formula  space group  case  theory  remark  result
single-layer ZrS2 on an Ir(111) electrode  -  -  ML-r2SCAN+rVV10 with HSE06 band edges  this method failed a lab check  electron Schottky barrier 0.67 eV
Mg5SnV12O36  #12  -  ML-r2SCAN and HSE06  -  static dielectric constant κ 14.4
AlHfGa4  #71  -  ML-r2SCAN  -  shear elastic modulus 50 GPa
ZrSi glass  -  -  ML-r2SCAN  a learned potential made the glass; the modulus is about 15% above a fully relaxed glass's  Young's modulus of elasticity 135 GPa
α-CaF2(110)/trirutile ZnSb2O6(100) interface  -  -  ML-r2SCAN+rVV10 with HSE06 band edges  -  valence band offset Ev(CaF2) − Ev(ZnSb2O6) -1.21 eV
LaY0.5Al0.5O3/Pb0.5Ba0.5SnO3 heterojunction on a (001) GdScO3 substrate  -  -  an ML model of a dielectric-dependent hybrid+SOC  this method failed a lab check  conduction band offset Ec(Ba0.5Pb0.5SnO3) − Ec(LaAl0.5Y0.5O3) -3.54 eV
Ca15Bi32ZnO64  #12  neutral Zn-site vacancy, Zn-rich conditions  ML-r2SCAN  -  formation enthalpy 4.81 eV
Ni(001) on top of fluorite-structured SrF2(110)  -  -  ML-r2SCAN+rVV10  this method failed a lab check  work of separation 0.65 J/m^2
Pb(111) on top of CuAl2-structured Mo2B(101)  -  -  ML-r2SCAN+rVV10  this method failed a lab check  work of separation 2.36 J/m^2
BaPt2S3  #92  substitutional Tm on the Ba site  ML-HSE06  further charges may be stable; 4f levels left out  (+/0) CTL above the VBM 1.98 eV
amorphous Zr0.2Ti0.8O2/4H-SiC insulator-semiconductor interface  -  -  ML-r2SCAN with hybrid band edges  a learned potential made the glass; this method failed a lab check  conduction band offset (CBO, Ti0.8Zr0.2O2 relative to 4H-SiC) -0.36 eV
Mg7Al4In2Pt4  P-6  -  ML-r2SCAN  -  formation enthalpy -0.63 eV/atom
HfGaSi  #141  -  ML-r2SCAN  -  formation enthalpy -0.50 eV/atom
Ca3Ag2Ge7  #166  -  ML-r2SCAN  -  electron-phonon resistivity at 300 K 48 μΩ-cm
MgZnSn2As4(102) surface  #121  -  ML-r2SCAN+rVV10  -  valence band maximum below the vacuum level 5.20 eV
amorphous Ta47Ge45La8 oxide  -  -  ML-r2SCAN+rVV10  a learned potential made the glass  formation energy -2.54 eV/atom